# Machine-learning estimates for materials that may not exist (not simulated directly)

compound; space group; case; theory; remark; IP [eV]
BaBi2S4; C2/c; (11-1) surface; ML-r2SCAN; -; 5.29
Tb2MgSnO6; P21/c; (100) surface; ML-r²SCAN+rVV10; 4f levels left out; 6.13
ScSiTe₃; R3̄; (022̄1) face; ML-r²SCAN+rVV10; -; 5.48
Ba₂CaO₆Sc₂; P3̄m1; (101̄1) face; ML-r2SCAN; -; 4.06